| Compound | Symmetry | Case | Method | Remark | Result |
|---|---|---|---|---|---|
| BaTm2O4 | Pnma | interstitial H | an ML model of the study of a defect (r²SCAN, against HSE06's band edges) | further charges may be stable | defect formation enthalpy at mid-gap EF under the growth conditions most favourable to the defect 0.7 eV |
| Ca6O8Sn | Fm-3m | Cl substituting for O (Cl_O), in the growth that favours it most | ML-r²SCAN with HSE06 band edges | further charges may be stable | midgap formation energy 0.7 eV |
| Br3Li6N | Ibca | Mg substituting for Li (Mg_Li), in the growth that favours it most | ML-r²SCAN with HSE06 band edges | further charges may be stable | midgap formation energy 0.4 eV |
| C2Hf2O8Sn | C2/m | vacant O site (Va_O), in the growth that favours it most | ML-r²SCAN with HSE06 band edges | further charges may be stable | midgap formation energy 2.6 eV |
| Cd2HgSSe2 | Cmc2_1 | In substituting for Cd (In_Cd), in the growth that favours it most | ML-r²SCAN+rVV10 with HSE06 band edges | further charges may be stable | midgap formation energy -0.4 eV |
| CaP2Sr2 | Ibam | S substituting for P (S_P), in the growth that favours it most | ML-r²SCAN+rVV10 with HSE06 band edges | further charges may be stable | midgap formation energy 0.5 eV |
| gallium nitride (GaN) | F-43m | vanadium substituting for Ga, in the growth that favours it most | ML-r²SCAN with HSE06 band edges | further charges may be stable | midgap formation energy 0.8 eV |
| AlCu2InSSe3 | P1 | Co substituting for Cu (Co_Cu) | an ML model of the study of a defect (r²SCAN, against HSE06's band edges) | further charges may be stable | defect formation enthalpy at mid-gap EF under the growth conditions most favourable to the defect 0.3 eV |